These calculated values have been blurred a little, so none is exact.

Method: approximate PBE0; property: binding energy ((Al_Hf–Hᵢ)[-2] formed from Al_Hf[-1] + Hᵢ[-1], energy released on pairing); structure: a complex of an Al substitutional on Hf and interstitial H in ordered Hf₀.₅Zr₀.₅O₂ (Pc, modeled as an ordered alloy); value: 0.17 eV.
If you need the binding energy ((Cl_S–N_S)[0] formed from Cl_S[+1] + N_S[-1], energy released on pairing) for a complex of a Cl substitutional on S and a N substitutional on S in tungstenite (WS₂) (P6₃/mmc), approximate HSE06 gives about 0.71 eV.
For the binding energy ((Li_Ga–Sn_Ga)[-1] formed from Li_Ga[-2] + Sn_Ga[+1], energy released on pairing) for a complex of a Li substitutional on Ga and a Sn substitutional on Ga in monoclinic Ga₂O₃, the approximate HSE06 value is 0.80 eV.
Estimated binding energy (Fermi level in the middle of the gap, energy released on pairing) for a complex of a Na substitutional on Cd and a P substitutional on Te in zincblende CdTe (F4̄3m) (approximate HSE06): about -0.3 eV.
Our approximate HSE06 estimate of the binding energy (Fermi level at the valence band maximum, energy released on pairing) for a complex of a N substitutional on O and a Zn substitutional on Al in α-Al₂O₃ (R3̄c) (remark: N_O–Zn_Al(+4) may not be converged; N_O(+4) may not be converged) is about 1.72 eV.
Applied to a complex of a F substitutional on O and interstitial O in o-HfO₂ (Pca2₁) (remark: the host may rearrange around F_O–O_i(-3)), approximate HSE06 gives the binding energy (Fermi level at the conduction band minimum, energy released on pairing) as 0.85 eV.
The predicted binding energy ((Li_Zn–Fᵢ)[0] formed from Li_Zn[0] + Fᵢ[0], energy released on pairing) for Li on Zn's site next to interstitial F in InGaZnO4 (P2/m, an ordered alloy) (remark: Li_Zn–F_i(0) can rearrange into a lower defect; Li_Zn–F_i can rearrange into a lower defect; F_i can rearrange into a lower defect), using approximate r2SCAN, is about 0.21 eV.
At the approximate r2SCAN level, the binding energy ((F_O–La_Zr)[-2] formed from F_O[-1] + La_Zr[-1], energy released on pairing) for a complex of a F substitutional on O and a La substitutional on Zr in ordered Hf₀.₅Zr₀.₅O₂ (Pc, modeled as an ordered alloy) (remark: F_O–La_Zr(-2) has rearranged away from the named sites; the host may rearrange around F_O–La_Zr(-2)) is 0.39 eV.
The binding energy ((Hf_Al–N_O)[+2] formed from Hf_Al[+1] + N_O[+1], energy released on pairing) obtained with approximate PBE0 for a complex of a Hf substitutional on Al and a N substitutional on O in rhombohedral LaAlO₃ is -0.09 eV.
For a complex of a Cd substitutional on Ga and an O substitutional on P in zincblende GaP, approximate HSE06 gives the binding energy ((Cd_Ga–O_P)[-2] formed from Cd_Ga[-1] + O_P[-1], energy released on pairing) as about 0.12 eV.
The value we adopt for the approximate HSE06 binding energy (Fermi level at the conduction band minimum, energy released on pairing) of a complex of a Sb substitutional on Sn and an O vacancy in rutile SnO₂ is 0.55 eV.
The approximate HSE06 binding energy (Fermi level in the middle of the gap, energy released on pairing) for a complex of a C substitutional on S and a P substitutional on S in 2H-MoS₂ is 0.8 eV.
Entry for a complex of a La substitutional on Zr and interstitial H in ordered Hf₀.₅Zr₀.₅O₂ (Pc, modeled as an ordered alloy): approximate r2SCAN binding energy ((La_Zr–Hᵢ)[+1] formed from La_Zr[0] + Hᵢ[+1], energy released on pairing) = 0.12 eV.
The value we adopt for the approximate PBE0 binding energy ((N_O–N_O)[-2] formed from N_O[-1] + N_O[-1], energy released on pairing) of a complex of antisite N on the O sublattice and antisite N on the O sublattice in sinoite (Si₂N₂O) is about -0.4 eV.
